Crystal	Symmetry	Case	Functional	Remark	Result
Mo$_{2}$Ca$_{3}$O$_{9}$	C2/c, #15	-	ML-r²SCAN	-	formation energy -2.7 eV/atom
AgCu$_{2}$B$_{3}$	P6$_{3}$/mmc, #194	-	ML-rev-vdW-DF2	-	estimated band gap 0.0 eV
tetragonal AlGaAs$_{2}$(112) [zincblende (110)] covered by hexagonal NbB$_{2}$(0001)	-	-	ML-r2SCAN+rVV10 with HSE06 band edges	this method failed a lab check	electron barrier 0.7 eV
AlGeSe	R-3m	Ti on Ge's site	ML-DD-RSH-CAM	further charges may be stable	transition level above valence band (0/-1) 0.9 eV
hafnium sesquioxide (150) surface	Immm, #71	-	ML-r²SCAN	-	surface energy 1.3 J/m2
AlAsP (P fraction 0.9375)/MgSe heterojunction on InP(110)	-	-	ML-HSE06 + spin-orbit coupling	this method failed a lab check	hole barrier from the first layer into the second 1.4 eV
CsTi$_{4}$Ge$_{3}$RuPt$_{2}$	P2$_{1}$/m, #11	-	ML-PBEsol + spin-orbit coupling	-	phonon-limited resistivity at 300 K 88 μΩ cm
lithium rubidium molybdate	P6$_{3}$, #173	-	ML-r2SCANh	without LO-TO splitting	highest zone-center phonon frequency 966 cm-1
CaFeNi3As3	C2/m	-	ML-r²SCAN	without LO-TO splitting	highest zone-center phonon frequency 287 cm-1
trigonal AgScSe$_{2}$(0001)/tetragonal ScPO$_{4}$(100) interface	-	-	ML-r2SCAN+rVV10 with HSE06 band edges	-	valence offset (film less substrate) 4.9 eV
Zr2Rh4SiP	P42/mmc	(001) surface	ML-r²SCAN	-	surface energy 1.7 J/m2
film of matlockite-type BaHCl(001) on trigonal SiO$_{2}$(10$\bar{1}$0)	-	-	ML-r2SCAN+rVV10	this method failed a lab check	work of separation 1.3 J/m²
Zn$_{2}$V$_{2}$LiNaO$_{8}$	Pnma, #62	-	ML-r²SCAN	-	hole mass 4 m_e
SiO$_{2}$ with a Ca$_{3}$Ti metal gate	-	-	ML-r²SCAN	a learned potential made the glass; this method failed a lab check	effective work function 3.0 eV
Sr$_{0.5}$Ca$_{0.5}$Zr$_{0.5}$Ti$_{0.5}$O$_{3}$/PbSn$_{0.25}$Ti$_{0.75}$O$_{3}$ heterojunction on SrTiO$_{3}$(001)	-	-	an ML model of a dielectric-dependent hybrid + spin-orbit coupling	this method failed a lab check	electron barrier from the first layer into the second -0.9 eV
TaS$_{2}$/single-layer ZrNCl junction	-	-	ML-r2SCAN+rVV10 with HSE06 band edges	this method failed a lab check	electron barrier 1.5 eV
lithium calcium germanate (110) surface	Pc, #7	-	ML-r²SCAN	-	ionization energy 5.3 eV
Sr$_{3}$Sb$_{2}$O$_{6}$	P$\bar{1}$, #2	-	ML-HSE	-	electronic permittivity 3.5
MoLaO$_{4}$Br (001) surface	C2/m, #12	-	an ML model of the study of adsorption in HSE06 (starting from r2SCAN's structures)	-	adsorption energy of CO by HSE06 -0.3 eV
amorphous 66.7B$_{2}$O$_{3}$-18.5Al$_{2}$O$_{3}$-14.8ZnO (mol%)	-	-	ML-r2SCAN+rVV10	a learned potential made the glass	Young's modulus 47 GPa
face-centered cubic metallic silver	-	Ga in dilute solid solution	ML-r²SCAN	-	heat of solution from its element 0.0 eV
tetragonal AcOBr(001) covered by tetragonal VNi$_{3}$(001)	-	-	ML-r2SCAN+rVV10 with HSE06 band edges	this method failed a lab check	electron barrier 1.4 eV
GaInO$_{3}$	R$\bar{3}$, #148	interstitial H atom	ML-HSE	further charges may be stable	transition level above valence band (+1/0) 3.4 eV
Nb$_{2}$FeAgO$_{7}$ (010) surface	P$\bar{1}$, #2	from the bulk band edges	ML-r2SCAN+U	-	ionization energy 6.4 eV
Sn$_{2}$Zr$_{3}$C$_{2}$ (10$\bar{1}$4) surface	R$\bar{3}$m, #166	-	ML-r²SCAN	-	work function 3.7 eV
Cd$_{8}$Ag$_{4}$Y	I4/mmm, #139	-	ML-r2SCAN, from the Fermi surface	-	mean plasma frequency 5.0 eV
tetragonal PrOI(001) covered by tetragonal Ti$_{5}$Se$_{4}$(100)	-	-	ML-r2SCAN+rVV10 with HSE06 band edges	this method failed a lab check; 4f levels left out	electron barrier 1.1 eV
amorphous Zr$_{0.76}$Si$_{0.24}$O$_{0.8}$N$_{0.8}$	-	-	ML-r2SCAN+rVV10	a learned potential made the glass	Young's modulus 147 GPa
cubic SrF$_{2}$(111)/anti-K2NiF4-type Ca$_{4}$P$_{2}$O(001) interface	-	-	ML-r2SCAN+rVV10 with HSE06 band edges	-	valence offset (film less substrate) -6.0 eV
C$_{8}$H$_{19}$ClGaN	P$\bar{1}$, #2	-	ML-r2SCAN+rVV10	-	mean electron effective mass 1.3 m_e
CdSeO$_{4}$·H$_{2}$O	P2$_{1}$/c, #14	H$_{\mathrm{i}}$ diffusion, ion charge: 2, path: the easiest	ML-HSE06 on a learned potential's paths	-	migration barrier 0.5 eV
ScNiGa$_{2}$/Ga$_{2}$AsP(001) contact	-	-	ML-r2SCAN with HSE06 band edges	this method failed a lab check	electron barrier 0.8 eV